Machine-learning estimates, not calculations

estimated r2SCAN+rVV10 predicts that K(110) on MgCO3(10−14) (calcite structure) (remark: this method failed a lab check: a work of adhesion's change between two substrates) has a work of separation of 0.53 J/m².
estimated r2SCAN+rVV10 gives an I4/mmm In(001)/Fm-3m Ar(100) junction (remark: this method failed a lab check: work of separation) a work of separation of 0.13 J/m².
estimated r2SCAN+rVV10 gives an Ir(111)/TaN-terminated Ta2N(10−11) (ε-Fe2N structure) stack (remark: this method has passed no lab check, and failed one on pairs that react) a work of separation of 3.93 J/m².
estimated r2SCAN+rVV10 gives a P4/nmm TaMoN(001)/Im-3m Li(110) junction a work of separation of 1.58 J/m².
estimated r2SCAN+rVV10 predicts that a Fm-3m Pt(100)/Pm-3m YAg(100) junction has a work of separation of 5.34 J/m².
estimated r2SCAN+rVV10 predicts that a Pm-3m ErMg(100)/Pm-3m VRh3(100) junction has a work of separation of 4.33 J/m².
estimated r2SCAN+rVV10 gives a P6_3/mmc Ru(0001)/R-3m CaCN2(11-20) junction (remark: this method failed a lab check: work of separation) a work of separation of 1.07 J/m².
estimated r2SCAN+rVV10 predicts that a P6_422 TaSi2(0001)/F-43m InP(111)B junction (remark: this method failed a lab check: work of separation) has a work of separation of 2.02 J/m².
estimated r2SCAN+rVV10 gives a Sr(001)/CaO(001) (rock salt structure) stack (remark: this method failed a lab check: a work of adhesion's change between two substrates) a work of separation of 0.35 J/m².
estimated r2SCAN+rVV10 predicts that an I4/mcm Cr5B3(101)/F-43m ZnSe(100) junction (remark: this method failed a lab check: work of separation) has a work of separation of 2.46 J/m².
estimated r2SCAN+rVV10 predicts that P63/mmc Ta4AlC3(0001) on Pm-3m LiTl(111) has a work of separation of 2.42 J/m².
estimated r2SCAN+rVV10 gives a P-3m1 HfS2(0001)/Pmn2_1 Cu2HgSiS4(010) junction a work of separation of 0.28 J/m².
estimated r2SCAN+rVV10 predicts that an AgMg(110)/YF3(010) (β-YF3 structure) stack (remark: this method failed a lab check: a work of adhesion's change between two substrates) has a work of separation of 0.37 J/m².
estimated r2SCAN+rVV10 gives a Pm-3m SrHg(100)/R-3m Ca2PI(10-14) junction (remark: this method failed a lab check: work of separation) a work of separation of 0.65 J/m².
estimated r2SCAN+rVV10 predicts that an I4/mmm TiGa3(112)/Cmcm NaAlF4(010) junction (remark: this method failed a lab check: work of separation) has a work of separation of 0.26 J/m².
estimated r2SCAN+rVV10 gives a Pm-3m LaZn(110)/Fd-3m Ca2Ta2O7(110) junction (remark: this method failed a lab check: work of separation) a work of separation of 1.31 J/m².
estimated r2SCAN+rVV10 predicts that an Im-3m Mo(110)/Fm-3m Au(111) junction has a work of separation of 3.76 J/m².
estimated r2SCAN+rVV10 gives a Pm-3m TmIn3(100)/Pm-3m LuMg(111) junction a work of separation of 2.36 J/m².
estimated r2SCAN+rVV10 predicts that Pm-3m LaMg(100) on Fm-3m TiC(100) has a work of separation of 2.13 J/m².
estimated r2SCAN+rVV10 predicts that Fddd TiSi2(001) on F-43m GaAs(111)B (remark: this method failed a lab check: work of separation) has a work of separation of 1.68 J/m².
estimated r2SCAN+rVV10 gives a P4/mbm Nb3Si2(100)/I4_1/a BaWO4(101) junction (remark: this method failed a lab check: work of separation) a work of separation of 1.3 J/m².
estimated r2SCAN+rVV10 gives a Pm-3m FeNi3(111)/Fm-3m VH2(111) junction a work of separation of 3.62 J/m².
estimated r2SCAN+rVV10 gives a Ce(111)/NbSi2(11−21) (C40 structure) stack (remark: this method has passed no lab check, and failed one on pairs that react) a work of separation of 3.12 J/m².
estimated r2SCAN+rVV10 gives a Pm-3n V3Si(110)/Fm-3m NiSi2(110) junction a work of separation of 4.43 J/m².